Estimated by a model fitted to DFT

Crystal, Symmetry, System, Functional, Result
cubic diamond (C), -, As–Te complex (As_C–Te_C), estimated DFT-HSE06, Eb (energy cost of separating the pair) for (As_C–Te_C)^1+ from As_C^1+ + Te_C^0 -0.43 eV
diamond cubic Si, Fd-3m, Te–Cr complex (Te_Si–Cr_i), surrogate DFT-HSE06, Eb (energy cost of separating the pair) for (Te_Si–Cr_i)^0 from Te_Si^0 + Cr_i^0 0.75 eV
CuAu-I ordered InGaAs2, P-4m2, "Si on Ga's site next to Zr on In's site, an ordered alloy", ML-estimated DFT-HSE06, Eb (energy cost of separating the pair) for neutral pair from neutral constituents -0.27 eV
α-quartz SiO2, P3221, Sc–O complex (Sc_Si–O_i), ML-DFT-HSE06, Eb (energy cost of separating the pair) for (Sc_Si–O_i)^0 from Sc_Si^0 + O_i^0 1.89 eV
InGaZnO4, P2/m, "As–P complex (As_In–P_In), chemically ordered alloy", ML-DFT-HSE06, Eb (energy cost of separating the pair) for (As_In–P_In)^4+ from As_In^2+ + P_In^2+ -0.51 eV
wurtzite GaN, P63mc, Cd on Ga's site next to Ga on N's site, ML-DFT-HSE06, Eb (energy cost of separating the pair) for (Cd_Ga–Ga_N)^4+ from Cd_Ga^0 + Ga_N^4+ 3.3 eV
rhombohedral LaAlO3, R-3c, Cd on La's site next to Cd on La's site, surrogate DFT-HSE06, Eb (energy cost of separating the pair) for (Cd_La–Cd_La)^1+ from Cd_La^0 + Cd_La^1+ 0.6 eV
monoclinic HfO2, -, Si–Be complex (Si_Hf–Be_i), surrogate DFT-HSE06, Eb (energy cost of separating the pair) for (Si_Hf–Be_i)^2+ from Si_Hf^0 + Be_i^2+ 1.22 eV
bixbyite In2O3, Ia-3, Si–Zr complex (Si_O–Zr_In), ML-estimated DFT-HSE06, Eb (energy cost of separating the pair) for (Si_O–Zr_In)^5+ from Si_O^4+ + Zr_In^1+ -1.25 eV
zinc-blende Si0.5Ge0.5, -, "Be–Ga complex (Be_Ge–Ga_Si), chemically ordered alloy", ML-estimated DFT-HSE06, "Eb (energy cost of separating the pair) for p-type limit, EF = Ev -0.2 eV"
alpha-Al2O3, R-3c, Li on Al's site next to Mo on Al's site, ML-predicted DFT-HSE06, Eb (energy cost of separating the pair) for (Li_Al–Mo_Al)^2+ from Li_Al^1- + Mo_Al^3+ 1.77 eV
4H-SiC, -, complex of substitutional Ge on the C site and substitutional vanadium on the Si site, ML-DFT-HSE06, Eb (energy cost of separating the pair) for (Ge_C–vanadium_Si)^1- from Ge_C^0 + vanadium_Si^1- 0.34 eV
ZrSiO4, I41/amd, Cd on Zr's site next to interstitial Na, surrogate DFT-HSE06, Eb (energy cost of separating the pair) for (Cd_Zr–Na_i)^1+ from Cd_Zr^0 + Na_i^1+ 0.45 eV
alpha-CaF2, -, Nb–vacancy complex (Nb_Ca–V_Ca), ML-estimated DFT-HSE06, Eb (energy cost of separating the pair) for (Nb_Ca–V_Ca)^2- from Nb_Ca^0 + V_Ca^2- 0.16 eV
diamond-cubic Ge, Fd-3m, P on Ge's site next to interstitial C, ML-estimated DFT-HSE06, "Eb (energy cost of separating the pair) for p-type limit, EF = Ev 0.4 eV"
zinc-blende InP, -, Ba–Na complex (Ba_In–Na_In), surrogate DFT-HSE06, Eb (energy cost of separating the pair) for (Ba_In–Na_In)^1- from Ba_In^0 + Na_In^1- 0.73 eV
wurtzite AlN, P63mc, Mn on Al's site next to interstitial Fe, estimated DFT-HSE06, Eb (energy cost of separating the pair) for (Mn_Al–Fe_i)^2+ from Mn_Al^1+ + Fe_i^1+ 0.72 eV
c-BN, -, Ti–Li complex (Ti_B–Li_i), ML-DFT-HSE06, Eb (energy cost of separating the pair) for (Ti_B–Li_i)^0 from Ti_B^1- + Li_i^1+ 2.09 eV
beta-Ga2O3, C2/m, Nb–Si complex (Nb_Ga–Si_Ga), ML-predicted DFT-HSE06, Eb (energy cost of separating the pair) for EF = Ev + Eg/2 -0.5 eV
hafnon (HfSiO4), -, F–Y complex (F_O–Y_Hf), ML-DFT-HSE06, "Eb (energy cost of separating the pair) for p-type limit, EF = Ev 0.38 eV"
ordered Hf0.5Zr0.5O2, Pc, "As–F complex (As_Hf–F_i), chemically ordered alloy", surrogate DFT-HSE06, Eb (energy cost of separating the pair) for (As_Hf–F_i)^1+ from As_Hf^1+ + F_i^0 0.33 eV
sinoite (Si2N2O), -, Be–H complex (Be_i–H_i), ML-predicted DFT-HSE06, Eb (energy cost of separating the pair) for (Be_i–H_i)^1+ from Be_i^2+ + H_i^1- 3.55 eV
β-Si3N4, P63/m, Ge on Si's site next to interstitial Cr, estimated DFT-HSE06, Eb (energy cost of separating the pair) for (Ge_Si–Cr_i)^1- from Ge_Si^0 + Cr_i^1- 1.61 eV
rutile TiO2, P42/mnm, interstitial Cu next to interstitial O, ML-predicted DFT-HSE06, Eb (energy cost of separating the pair) for (Cu_i–O_i)^1- from Cu_i^1+ + O_i^2- 0.34 eV